Estimated by a model fitted to DFT

formula  functional  work of separation W_sep [J/m^2]
Ni₂Ge(101) covered by Nb₂GaC(101̄0)  ML-predicted r²SCAN+rVV10  2.5